Surrogate-model predictions

When the Ba_Hf-Cu_Hf complex in monoclinic HfO2 is calculated with estimated HSE06, the complex binding energy for total charge -2 is 1.69 eV.

When substitutional Si on the Mo site and a single O interstitial side by side in 2H-MoS2 (space group P63/mmc) is calculated with surrogate HSE06 (remark: shallow levels aren't counted), the -1/-2 transition level relative to the CBM (downward) is 0.54 eV.

When a complex of Fe at a site normally held by Al and one Zr atom in place of a host Al atom at nearest-neighbour separation in alpha-Al2O3 (space group R-3c) is calculated with estimated HSE06 (remark: shallow levels aren't counted), the transition level above valence band (0/-1) is 6.32 eV.

When vacancy-assisted C on O sites (with V_O) [-2] in La2O3 (space group P-3m1) (hexagonal) is calculated with ML-estimated HSE06, the activation energy for migration is 2.18 eV.

We ran estimated HSE06 on the first-neighbour pair formed by a single Mg atom replacing Si and P substituting for O in α-quartz SiO2 and found that its charge-conserving binding energy for Mg_Si(-2) + P_O(0) → Mg_Si–P_O(-2) is 0.61 eV.

We ran ML-HSE06 on a complex of the Sn_Ca substitutional defect and the H interstitial at nearest-neighbour separation in fluorite CaF2 (remark: shallow levels aren't counted) and found that its ε(+1/-1) − E_V is 6.39 eV.

When a nearest-neighbor pair of copper at a cadmium site and an arsenic atom occupying a cadmium site in sphalerite-type CdTe is calculated with surrogate HSE06, the binding energy with the Fermi level at mid-gap is 0.36 eV.

When Mg replacing an Al atom next to a Mn_i interstitial in rhombohedral LaAlO3 (space group R-3c) is calculated with ML-predicted HSE06 (remark: shallow levels aren't counted), the transition level for +3/+2 relative to the VBM is 1.26 eV.

We ran ML-predicted HSE06 on an O interstitial beside Be at a Zr site in m-ZrO2 (remark: shallow levels aren't counted) and found that its (-2/-4) level measured from the valence band maximum is 2.97 eV.

When interstitial Cr diffusion in BN (space group F-43m) (zinc-blende, charge 0) is calculated with surrogate r2SCAN, the activation energy for migration is 2.23 eV.

We ran ML-estimated HSE06 on the interstitial Pt atom carrying total charge +2 in Si3N4 (space group P63/m) (β-phase) and found that its migration energy is 0.72 eV.

When Mg_N–V_N pair in WC-type TaN is calculated with ML-estimated r2SCAN, the diffusion barrier is 4.43 eV.